Rough figures, taken from calculations and perturbed at random.

For a nearest-neighbor Hᵢ–Ti(Si) pair in beta-Si₃N₄ (P6₃/m), the binding energy (positive if they attract) (between neutral defects) at the approximate HSE06 level of theory is about 1.08 eV.
Using approximate HSE06, we find that the binding energy (positive if they attract) (between neutral defects) for a nearest-neighbor Hᵢ–Ti(Al) pair in sapphire (Al₂O₃) is 2.45 eV.
Evaluating the binding energy (positive if they attract) (between neutral defects) for a nearest-neighbor S(P)–O(P) pair in zincblende InP (F-43m) (remark: the host may rearrange around O_P–S_P(0)) with approximate HSE06 gives 0.90 eV.
Result for a nearest-neighbor O(P)–O(P) pair in zincblende GaP (F-43m) (remark: the host may rearrange around O_P–O_P(0)), approximate HSE06 level, binding energy (positive if they attract) (between neutral defects): 1.55 eV.
What does approximate HSE06 give for the binding energy (positive if they attract) (between neutral defects) of a nearest-neighbor Va(Ga)–P(N) pair in wurtzite GaN (P6₃mc) (remark: P_N–v_Ga(0) can rearrange into a lower defect; P_N–v_Ga can rearrange into a lower defect)? about 2.3 eV.
The entry for a nearest-neighbor Cl(O)–C(O) pair in β-Ga₂O₃ (C2/m) records the approximate HSE06 binding energy (positive if they attract) (between neutral defects) as 1.3 eV.
Our approximate HSE06 estimate of the binding energy (positive if they attract) (between neutral defects) for a nearest-neighbor Si(Ga)–Si(Ga) pair in monoclinic Ga1 In1 O4 Zn1 (P2/m, ordered alloy phase) is about 0.17 eV.
Approximate HSE06 binding energy (positive if they attract) (between neutral defects) for a nearest-neighbor Si(La)–F(O) pair in hexagonal La₂O₃ (remark: a level of F_O(0) may be missing): about 0.77 eV.
The approximate HSE06 data give the binding energy (positive if they attract) (between neutral defects) for a nearest-neighbor Hᵢ–Zr(Ga) pair in monoclinic Ga₂O₃ as about 0.4 eV.
For C on Al's site next to Zr on Al's site in alpha-Al2O3 (R-3c) (remark: C_Al–Zr_Al(0) has rearranged away from the named sites), the binding energy (positive if they attract) (between neutral defects) expected from approximate HSE06 is about 2.77 eV.
The entry for a nearest-neighbor As(Ge)–As(Ge) pair in α-Ge records the approximate HSE06 binding energy (positive if they attract) (between neutral defects) as about 0.1 eV.
